Machine-learning estimates, not calculations

The Se_Ti–V_Ti complex in TiSi2 (C54) was studied in estimated r2SCAN, where its migration energy equals 3.91 eV.
Within ML-estimated HSE06, a single C atom replacing P next to Mg at a site normally held by Ga in zinc-blende GaP [F-43m] is found to have a binding energy for C_P(-1) + Mg_Ga(-1) → C_P–Mg_Ga(-2) of -0.36 eV.
Within ML-HSE06, the first-neighbour pair formed by the Be_i defect and the Cd_Ga substitutional defect in zinc-blende GaSb is found to have a pair binding energy (Cd_Ga(-1) + Be_i(+2) → Cd_Ga–Be_i(+1)) of 0.7 eV.
A nearest-neighbor pair of an extra, interstitial silicon atom and interstitial copper in α-quartz SiO2 was studied in ML-predicted HSE06, where its complex binding energy, Cu_i(+1) + Si_i(-1) → Cu_i–Si_i(0) equals 2.81 eV.
The nearest-neighbour pair of the O interstitial and P at a site normally held by N in β-Si3N4 was studied in ML-HSE06, where its binding energy of the pair in charge state -2 equals 0.68 eV.
Within ML-predicted HSE06, the first-neighbour pair formed by Y substituting for Al and one Be atom in place of a host Al atom in α-Al2O3 (remark: shallow levels aren't counted) is found to have a transition level above valence band (+1/0) of 1.01 eV.
The nearest-neighbour configuration of the H_i defect and Sn at a site normally held by Al in wurtzite AlN was studied in ML-HSE06 (remark: shallow levels aren't counted), where its transition level above valence band (0/-2) equals 5.11 eV.
Within surrogate r2SCAN, Mo migration by the interstitial mechanism in ZrO2 [P21/c] (monoclinic, charge +6) is found to have a migration barrier of 2.2 eV.
Within surrogate HSE06, F on O's site next to Li on Si's site in zircon, ZrSiO4 is found to have a binding energy (positive if they attract) (F_O(+1) + Li_Si(+2) → F_O–Li_Si(+3)) of 0.99 eV.
The Ga_Si substitutional defect directly beside one K atom in an interstitial position in 4H-SiC was studied in surrogate HSE06, where its binding energy (positive if they attract) (Fermi level at the conduction band's bottom) equals 0.68 eV.
Within ML-estimated HSE06, K at a site normally held by Sn adjacent to substitutional Cd on the Sn site in litharge-type SnO (remark: shallow levels aren't counted) is found to have a 0/-1 thermodynamic level (from VBM) of 0.2 eV.
Within ML-HSE06, an interstitial Be atom and a single Zr atom replacing Sc on neighbouring sites in bixbyite Sc2O3 (remark: shallow levels aren't counted) is found to have a +3/+1 ionization level above the VBM of 4.23 eV.